Estimates for ideal, clean interfaces

Calculations on Ce(001) deposited on ZrC(001) (rock salt structure) with ML-predicted r2SCAN+rVV10 (remark: this method has passed no lab check, and failed one on pairs that react) yield a reversible work per unit area to separate the interface into two free surfaces of 2.31 J/m².
Calculations on rhombohedral SmSI(0001) with a cubic PrB6(111) overlayer with ML-predicted r2SCAN+rVV10 (remark: this method failed a lab check: work of separation) yield a work per unit area to separate the interface into two free surfaces of 0.29 J/m².
Calculations on hexagonal Ni3N(11-21) with a cubic Ni(111) overlayer with ML-predicted r2SCAN+rVV10 yield a work per unit area to separate the interface into two free surfaces of 3.91 J/m².
With ML-predicted r2SCAN+rVV10, we obtain for rhombohedral CdCl2(0001) with a tetragonal In(101) overlayer (remark: this method failed a lab check: work of separation) a work per unit area to separate the interface into two free surfaces of 0.24 J/m².
Calculations on trigonal Er2O2Se(0001) with a hexagonal LaZn5(10-10) overlayer with ML-predicted r2SCAN+rVV10 (remark: this method failed a lab check: work of separation) yield a work per unit area to separate the interface into two free surfaces of 1.34 J/m².
Calculations on cubic Xe(110) with a TiO2(110) [P42/mnm] overlayer with ML-predicted r2SCAN+rVV10 yield a work per unit area to separate the interface into two free surfaces of 0.14 J/m².
With ML-predicted r2SCAN+rVV10, we obtain for Cr(110) deposited on Ru-terminated RuSi(111) (caesium chloride structure) (remark: this method has passed no lab check, and failed one on pairs that react) a reversible work per unit area to separate the interface into two free surfaces of 4.03 J/m².
With ML-predicted r2SCAN+rVV10, we obtain for orthorhombic Si2N2O(010) with a trigonal Li2ZrF6(10-10) overlayer a work per unit area to separate the interface into two free surfaces of 1.4 J/m².
Calculations on orthorhombic Pd7Se4(010) with a cubic Ag(100) overlayer with ML-predicted r2SCAN+rVV10 yield a work per unit area to separate the interface into two free surfaces of 1.96 J/m².
With ML-predicted r2SCAN+rVV10, we obtain for C2/c SnNb2O6(100) on Immm RbO(011) a work per unit area to separate the interface into two free surfaces of 0.47 J/m².
With ML-predicted r2SCAN+rVV10, we obtain for tetragonal Cu2CdSnTe4(001) with a cubic LaNi2(111) overlayer (remark: this method failed a lab check: work of separation) a work per unit area to separate the interface into two free surfaces of 2.09 J/m².
Calculations on P42/mnm GeO2(100) on P63/mmc SrCuAs(10-12) with ML-predicted r2SCAN+rVV10 yield a work per unit area to separate the interface into two free surfaces of 1.16 J/m².
With ML-predicted r2SCAN+rVV10, we obtain for cubic CaSe(100) with an orthorhombic Ca2Si(100) overlayer a work per unit area to separate the interface into two free surfaces of 0.71 J/m².
With ML-predicted r2SCAN+rVV10, we obtain for cubic FeCo(110) with a hexagonal Mg(10-11) overlayer a work per unit area to separate the interface into two free surfaces of 2.73 J/m².
Calculations on Cmcm La3TaO7(001) on P21/c LaTaO4(001) with ML-predicted r2SCAN+rVV10 yield a work per unit area to separate the interface into two free surfaces of 1.92 J/m².
Calculations on monoclinic SrAl4O7(100) with an orthorhombic FeB(001) overlayer with ML-predicted r2SCAN+rVV10 (remark: this method failed a lab check: work of separation) yield a work per unit area to separate the interface into two free surfaces of 0.84 J/m².